Properties predicted by machine learning for known or invented materials:

Calculations on tetragonal Ba₃La₂O₆ [I4/mmm, no. 139] with ML-r2SCAN meta-GGA yield a static relative permittivity of 40.3.
Calculations on Sr5O8 [R-3c] with ML-HSE06 hybrid DFT yield a formation energy of -2.10 eV per atom.
Calculations on Zr₃Cu₄Si₂ on a Si(110) substrate with ML-r²SCAN with HSE06 band edges (remark: this method failed a lab check) yield an n-type Schottky barrier of 0.28 eV.
With ML-r2SCAN meta-GGA, we obtain for tetragonal MgNiPt₆ (113) [P4/mmm, no. 123] a workfunction of 4.96 eV.
With ML-r²SCAN and r²SCAN+rVV10, we obtain for monoclinic KZnCdHgAuSe₄ [P2₁, no. 4] a static relative permittivity of 11.8.
With ML-r²SCAN+rVV10, we obtain for monoclinic Y₄BiTeAs₂P₃ [P2, no. 3] a formation energy of -1.29 eV per atom.
With ML-r2SCAN meta-GGA, we obtain for cubic Mg₃W₂Al₁₈ [Fd3̄m, no. 227] a shear modulus of elasticity of 63 GPa.
Calculations on BaNb2N4 [P21] with ML-HSE06 hybrid DFT yield an ε_inf of 5.55.
Calculations on rhombohedral Ba₅Sr₅As₃P₃O₂ [R3m, no. 160] with ML-HSE06 hybrid DFT yield an estimated VBM–CBM gap of 1.38 eV.
With ML-r2SCAN meta-GGA, we obtain for Li2Ti(IO3)6 [R-3] (at 300 K) a κL (isotopically pure) of 1.50 W/m·K.
Calculations on tetragonal TbTi₂Ga₄ (101) [I4/mmm, no. 139] with ML-RPBE yield an energy of oxygen adsorption with the revised Perdew–Burke–Ernzerhof (RPBE) functional of -1.54 eV.
Calculations on orthorhombic Zn₂OSe (001) [Pmmn, no. 59] (from the bulk band edges) with ML-HSE06 hybrid DFT yield an ionisation energy of 5.91 eV.
Calculations on cubic Cs₂InSbBr₆ (210) [Fm3̄m, no. 225] with ML-r²SCAN+rVV10 yield an ionisation energy of 4.75 eV.
Calculations on the (001) face of tetragonal HfAl₃ (hafnium trialuminide) [I4/mmm, no. 139] with an ML model of the study of adsorption in HSE06+D4 (starting from r²SCAN's structures) yield a ΔE_ads of H (HSE06-D4) of -0.65 eV.
With ML-r²SCAN with HSE06 band edges, we obtain for a vacancy on the Ga sublattice (VGa) in hexagonal GaAs (gallium arsenide) [P6₃mc, no. 186] (defect formation energy minimized over growth conditions) (remark: further charges may be stable) a formation energy with the Fermi level at midgap of 2.11 eV.
With ML-evGW0, we obtain for orthorhombic Ti₃SnO₈ [Aea2, no. 41] an estimated VBM–CBM gap of 4.00 eV.